Estimates for ideal, clean interfaces

Crystal & Theory & Remark & Ideal work of separation [J/m²] \\
\hline
film of Ba$_{2}$SnO$_{4}$(001) on K$_{3}$As(0001) & surrogate r2SCAN+rVV10 & - & 0.44 \\
film of ScB$_{12}$(100) on ScAs(100) & surrogate r2SCAN+rVV10 & - & 1.81 \\
film of Mo$_{2}$C(010) on Na$_{2}$S(111) & surrogate r2SCAN+rVV10 & this method failed a lab check: work of separation & 0.99 \\
P-3m1 Ti2O(0001) on P-6m2 GaSe(0001) & surrogate r2SCAN+rVV10 & this method failed a lab check: work of separation & 1.51 \\
R-3 Mo3Te4(10-11) on Fd-3m Ca2Nb2O7(110) & surrogate r2SCAN+rVV10 & this method failed a lab check: work of separation & 0.39 \\
film of ZrS(001) on GeSe(001) & surrogate r2SCAN+rVV10 & this method failed a lab check: work of separation & 0.46 \\
I-42m Cu2CdSnS4(001) on I41/a BaWO4(001) & surrogate r2SCAN+rVV10 & - & 0.53 \\
film of LaSe(100) on AlB$_{2}$(10$\bar{1}$1) & surrogate r2SCAN+rVV10 & - & 1.88 \\
I4/mcm BaTe2(112) on P21/c HfO2(10-1) & surrogate r2SCAN+rVV10 & - & 1.03 \\
P63/mcm Zr5Al3C(10-11) on Fm-3m Al(100) & surrogate r2SCAN+rVV10 & - & 2.92 \\
film of BeO(10$\bar{1}$0) on YNiBi(110) & surrogate r2SCAN+rVV10 & - & 0.91 \\
film of Fe$_{3}$Al(111) on ScSi(010) & surrogate r2SCAN+rVV10 & - & 2.98 \\
film of LiH(100) on Bi$_{2}$OS$_{2}$(001) & surrogate r2SCAN+rVV10 & - & 0.35 \\
film of Rh(110) on RuB$_{2}$(110) & surrogate r2SCAN+rVV10 & - & 4.32 \\
film of MoGe$_{2}$(100) on ZnTe(100) & surrogate r2SCAN+rVV10 & this method failed a lab check: work of separation & 0.97 \\
film of Co$_{2}$MnSi(110) on ScNi$_{2}$(110) & surrogate r2SCAN+rVV10 & - & 4.04 \\
film of Hf(0001) on WC(10$\bar{1}$0) & surrogate r2SCAN+rVV10 & - & 5.67 \\
film of TiW(100) [bcc (100)] on Ti(0001) & surrogate r2SCAN+rVV10 & - & 4.2 \\
film of HfC(100) on BaGeF$_{6}$(10$\bar{1}$0) & surrogate r2SCAN+rVV10 & this method failed a lab check: work of separation & 0.87 \\
film of ZnAl$_{2}$O$_{4}$(100) on CoCr$_{2}$O$_{4}$(100) & surrogate r2SCAN+rVV10 & - & 5.45 \\
film of VN(100) on Ge(111) & surrogate r2SCAN+rVV10 & this method failed a lab check: work of separation & 1.44 \\
NiAl(110) on BaO-ended BaTiO3(001) (cubic perovskite structure) & surrogate r2SCAN+rVV10 & this method failed a lab check: a work of adhesion's change between two substrates & 0.75 \\
film of BaZnOS(011) on CaMg$_{2}$Bi$_{2}$(0001) & surrogate r2SCAN+rVV10 & - & 1.02 \\
film of TiRu(110) on ScB$_{12}$(110) & surrogate r2SCAN+rVV10 & - & 5.14 \\
Ru(0001) on N-ended Ti3AlN(001) (antiperovskite structure) & surrogate r2SCAN+rVV10 & this method has passed no lab check, and failed one on pairs that react & 4.51 \\
film of KI(100) on TiS$_{3}$(101) & surrogate r2SCAN+rVV10 & - & 0.24 \\
film of Er(0001) on YVO$_{4}$(100) & surrogate r2SCAN+rVV10 & this method failed a lab check: work of separation & 2.41 \\
film of Pd$_{2}$Si(11$\bar{2}$1) on IrAs$_{3}$(110) & surrogate r2SCAN+rVV10 & this method failed a lab check: work of separation & 2.12 \\
film of AuSn$_{4}$(001) on NiPS$_{3}$(001) & surrogate r2SCAN+rVV10 & this method failed a lab check: work of separation & 0.46 \\
R-3m Sr2NI(11-20) on Immm Rb2PtS2(011) & surrogate r2SCAN+rVV10 & - & 0.32 \\
film of hexagonal NbN(10$\bar{1}$1) on Al(110) & surrogate r2SCAN+rVV10 & - & 3.05 \\
film of NbB(001) on Th(111) & surrogate r2SCAN+rVV10 & - & 3.37 \\